Machine-learning estimates, not calculations

{"formula": "YCu₅(0001) deposited on CaZn₂As₂(0001)", "xc": "ML-predicted r2SCAN+rVV10", "remark": "this method failed a lab check: work of separation", "interfacial work of separation [J/m^2]": 1.8}
{"formula": "Al₄C₃(0001) deposited on BaPdS₂(010)", "xc": "ML-predicted r2SCAN+rVV10", "interfacial work of separation [J/m^2]": 0.8}
{"formula": "NiAl(110)/SrVO₃(110) (cubic perovskite structure) interface", "xc": "ML-predicted r2SCAN+rVV10", "remark": "this method has passed no lab check, and failed one on pairs that react", "interfacial work of separation [J/m^2]": 1}
{"formula": "Hf(0001)/HfSiO₄(101) (zircon structure) interface", "xc": "ML-predicted r2SCAN+rVV10", "remark": "this method failed a lab check: a work of adhesion's change between two substrates", "interfacial work of separation [J/m^2]": 2}
{"formula": "Nb₂C(100) deposited on PtS(112)", "xc": "ML-predicted r2SCAN+rVV10", "remark": "this method failed a lab check: work of separation", "interfacial work of separation [J/m^2]": 3.5}
{"formula": "Pnma LaYO3(100) on Fd-3m CoCr2O4(110)", "xc": "ML-predicted r2SCAN+rVV10", "interfacial work of separation [J/m^2]": 2.8}
{"formula": "P42/nmc Nb4O5(100) on I4/mcm Mo5Si3(110)", "xc": "ML-predicted r2SCAN+rVV10", "interfacial work of separation [J/m^2]": 3.7}
{"formula": "P63/mmc Al5C3N(0001) on P41212 SiO2(101)", "xc": "ML-predicted r2SCAN+rVV10", "interfacial work of separation [J/m^2]": 1.6}
{"formula": "Fe(110)/TiAl-terminated Ti₃AlC(001) (antiperovskite structure) interface", "xc": "ML-predicted r2SCAN+rVV10", "remark": "this method has passed no lab check, and failed one on pairs that react", "interfacial work of separation [J/m^2]": 3.8}
{"formula": "Ni₃N(10-11) deposited on TaSb₂(10-1)", "xc": "ML-predicted r2SCAN+rVV10", "interfacial work of separation [J/m^2]": 2.8}
{"formula": "VP(10-10) deposited on Cu₂ZnGeTe₄(100)", "xc": "ML-predicted r2SCAN+rVV10", "remark": "this method failed a lab check: work of separation", "interfacial work of separation [J/m^2]": 1.2}
{"formula": "Au(111) on LaInO3(010) (orthorhombic perovskite structure)", "xc": "ML-predicted r2SCAN+rVV10", "remark": "this method failed a lab check: a work of adhesion's change between two substrates", "interfacial work of separation [J/m^2]": 1.5}
{"formula": "Zn(0001)/V₂O₅(001) (shcherbinaite structure) interface", "xc": "ML-predicted r2SCAN+rVV10", "remark": "this method failed a lab check: a work of adhesion's change between two substrates", "interfacial work of separation [J/m^2]": 0.7}
{"formula": "Ima2 Sr2In2O5(100) on F-43m AlAs(110)", "xc": "ML-predicted r2SCAN+rVV10", "interfacial work of separation [J/m^2]": 2.5}
{"formula": "Fe(110) deposited on Mo₂C(010)", "xc": "ML-predicted r2SCAN+rVV10", "interfacial work of separation [J/m^2]": 4.6}
{"formula": "Fm-3m ZrC(100) on Fm-3m TiC(100)", "xc": "ML-predicted r2SCAN+rVV10", "interfacial work of separation [J/m^2]": 2}
{"formula": "Ni₃Ge(110) deposited on Ni₂Si(001)", "xc": "ML-predicted r2SCAN+rVV10", "interfacial work of separation [J/m^2]": 5.5}
{"formula": "Pmmn RuB2(001) on P21/c ZrO2(110)", "xc": "ML-predicted r2SCAN+rVV10", "remark": "this method failed a lab check: work of separation", "interfacial work of separation [J/m^2]": 2}
{"formula": "Nb₂Se(100) deposited on NiSi₂(110)", "xc": "ML-predicted r2SCAN+rVV10", "interfacial work of separation [J/m^2]": 1.9}
{"formula": "Fm-3m Al(100) on Immm Ti3B4(001)", "xc": "ML-predicted r2SCAN+rVV10", "interfacial work of separation [J/m^2]": 3.2}
{"formula": "Mo₂C(101) deposited on YB₄(100)", "xc": "ML-predicted r2SCAN+rVV10", "interfacial work of separation [J/m^2]": 3.8}
{"formula": "Nb₃Au(110) deposited on monoclinic HfZrO₄(001) [ferroelectric hafnia (100)]", "xc": "ML-predicted r2SCAN+rVV10", "remark": "this method failed a lab check: work of separation", "interfacial work of separation [J/m^2]": 2.7}
{"formula": "Pnma TiSi(110) on Pnma GdAlO3(100)", "xc": "ML-predicted r2SCAN+rVV10", "remark": "this method failed a lab check: work of separation", "interfacial work of separation [J/m^2]": 1.7}
{"formula": "PrPt₂(111) deposited on Ru(10-11)", "xc": "ML-predicted r2SCAN+rVV10", "interfacial work of separation [J/m^2]": 4.2}